compound	symmetry	theory	m<sub>e</sub>* [mₑ]
BiO7	Pnma	ML-r2SCAN+rVV10	5